All values below are estimates from a machine-learned model of what the named method would give, not calculations or measurements. Some random noise has been added.

ML-r2SCAN predicts the segregation energy (final minus initial energy as the dopant leaves the semiconductor interior for the best interface site) for the Fe_i defect in the interfacial region of amorphous Ba0.8La0.2O1.1/Si(001) (remark: an idealized interface; a learned potential made the glass) to be 0.1 eV.
Entry for Be on a host lattice site and the Mn_i defect side by side in silicon: ML-HSE06 pair stabilization energy (energy saved by combining two neutral defects into a neutral complex) = about 2.3 eV.
The ML-HSE06 number for the sequential binding energy (energy with which the preformed neutral cluster holds one further neutral interstitial) of the defect in silicon made by adding the Zr interstitial to a vacancy decorated with two Zn on adjacent substitutional sites is 3.3 eV.
ML-HSE06 sequential binding energy (energy with which the preformed neutral cluster holds one further neutral interstitial) for Fe at an interstitial site bound to a dopant-vacancy complex of composition Si2V in Ge (Fd-3m): about 4.0 eV.
For the GaIn3V cluster in Ge, the total binding energy (neutral cluster relative to all its separate neutral parts, positive if bound) at the ML-HSE06 level of theory is 3.64 eV.
As for the Na_i defect next to the Sb-on-Al substitution in rhombohedral LaAlO3, the pairing energy (isolated neutral defects minus neutral pair, positive if bound) with ML-HSE06 comes out at 0.2 eV.
For a system consisting of Li on the Zn sublattice and interstitial Ti side by side in wurtzite ZnO (remark: all defects neutral), the ML-HSE06 binding energy is 4.17 eV.
What does ML-HSE06 give for the pairing energy (isolated neutral defects minus neutral pair, positive if bound) of the Zr_Hf substitutional defect as a nearest neighbour of one Cu atom in an interstitial position in HfO2 (P21/c)? 1.3 eV.
Evaluating the defect-defect binding energy for one Cd atom in place of a host Si atom as a nearest neighbour of In occupying one Si site in SiGe (remark: all defects neutral) with ML-HSE06 gives 0.53 eV.
Estimated binding energy (cost of moving the two defects far apart, all species neutral) for the nearest-neighbour configuration of interstitial Cu and Al occupying one Si site in SiGe, ordered as zinc blende (the real alloy is random) (ML-HSE06): 1.5 eV.
Q: What is the ML-r2SCAN interfacial segregation energy (energy at the preferred interface site, taking the semiconductor interior as zero) for the amorphous Zr0.6Tm0.4O1.54N0.17/Si(001) interface with the C interstitial (remark: an idealized interface; a learned potential made the glass)? A: about -3.3 eV.
The interfacial work of separation (both surfaces relaxed, impurity retained by the one that binds it more strongly) that ML-r2SCAN assigns to the Rh(001)/SnO2(110) (rutile structure) interface with Mg at a dose of 1.2e15 cm^-2 (remark: not checked against measurements) is 1.78 J/m2.
The ML-HSE06 number for the pairing energy (isolated neutral defects minus neutral pair, positive if bound) of substitutional As on the O site adjacent to Hf substituting for Ti in TiO2 (I41/amd) is -0.55 eV.
For the Au_i defect immediately neighbouring substitutional Si on the Ge site in Ge (remark: all defects neutral), ML-HSE06 gives the pair binding energy as 0.4 eV.
For a vacant Mo site with one Ge atom in place of a host Mo atom as its nearest neighbour in monolayer MoSe2, we find the ML-HSE06 complex binding energy (sum of the two neutral formation energies minus that of the neutral pair) to be 1.26 eV.
The ML-r2SCAN result for the relaxed interfacial work of separation of the Co(0001)/Mo2C(101) (ζ-Fe2N structure) interface after the addition of 7.1e14 atoms/cm² of C (remark: not checked against measurements) is 4.0 J/m2.
